Estimated by a model fitted to DFT

| formula | theory | remark | work of interfacial separation [J m-2] |
|---|---|---|---|
| hexagonal Mg(0001) deposited on orthorhombic MoO₃(100) | ML-r2SCAN+rVV10 | this method failed a lab check: work of separation | 3 |
| orthorhombic CaCl₂(100) deposited on monoclinic BiSe₂(101̄) | ML-r2SCAN+rVV10 | - | 0.48 |
| hexagonal Ho(0001) deposited on wurtz-stannite Cu₂MgSiS₄(010) | ML-r2SCAN+rVV10 | this method failed a lab check: work of separation | 1.85 |
| tetragonal NbAs(001) deposited on cubic Pd₁₃Te₃(100) | ML-r2SCAN+rVV10 | - | 3.7 |
| tetragonal AlInAs₂(112) [zincblende (110)] deposited on spinel Mg₂GeO₄(110) | ML-r2SCAN+rVV10 | - | 1.86 |
| P4/nmm InBi(001) on Fm-3m Pb(110) | ML-r2SCAN+rVV10 | - | 0.64 |
| tetragonal Ba₂OTe(001) deposited on rhombohedral BaTiF₆(101̄0) | ML-r2SCAN+rVV10 | - | 0.29 |
| fcc Ag(110) deposited on tetragonal Dy₂O₂Te(101) | ML-r2SCAN+rVV10 | this method failed a lab check: work of separation | 0.86 |
| CsCl-type NdCd(110) deposited on palmierite-type Sr₃V₂O₈(0001) | ML-r2SCAN+rVV10 | this method failed a lab check: work of separation | 1.03 |
| Cmcm CrB(111) on P6/mmm CoSn(10-10) | ML-r2SCAN+rVV10 | - | 3.19 |
| tetragonal Ti₂N(111) deposited on tetragonal Nb₃Si₂(100) | ML-r2SCAN+rVV10 | - | 3.63 |
| fcc Rh(100) deposited on rhombohedral RbHoS₂(0001) | ML-r2SCAN+rVV10 | this method failed a lab check: work of separation | 0.44 |
| fcc Pd(110) deposited on trigonal GaPO₄(101̄2) | ML-r2SCAN+rVV10 | this method failed a lab check: work of separation | 1.55 |
| cubic ZrN(100) deposited on trigonal SrMg₂Sb₂(101̄1) | ML-r2SCAN+rVV10 | this method failed a lab check: work of separation | 0.87 |
| hexagonal Hf(101̄0) deposited on tetragonal Mo₅Si₃(100) | ML-r2SCAN+rVV10 | - | 4.51 |
| Pnma Pd3B(001) on Fm-3m La(110) | ML-r2SCAN+rVV10 | - | 3.37 |
| L10 NbIr(110) deposited on PbFCl-type LaSF(101) | ML-r2SCAN+rVV10 | this method failed a lab check: work of separation | 2.24 |
| tetragonal Sr₂ZnN₂(001) deposited on hexagonal CaP(101̄0) | ML-r2SCAN+rVV10 | - | 0.84 |
| I4/mmm TiGa3(001) on Fdd2 Sr3P4(110) | ML-r2SCAN+rVV10 | this method failed a lab check: work of separation | 1.42 |
| P63/mmc Nb4AlC3(0001) on I-4 ZnGa2Se4(001) | ML-r2SCAN+rVV10 | this method failed a lab check: work of separation | 3.23 |
| orthorhombic CaTi₂O₄(001) deposited on hexagonal Zr(101̄1) | ML-r2SCAN+rVV10 | - | 2.75 |
| monoclinic Pd₇Se₂(100) deposited on pyroxene-type BiGaO₃(100) | ML-r2SCAN+rVV10 | this method failed a lab check: work of separation | 1.16 |
| fcc Ag(100) deposited on cubic ScAuSn(100) | ML-r2SCAN+rVV10 | this method failed a lab check: work of separation | 1.92 |
| P-6m2 MoC(10-10) on R-3m RbTbS2(10-14) | ML-r2SCAN+rVV10 | this method failed a lab check: work of separation | 0.96 |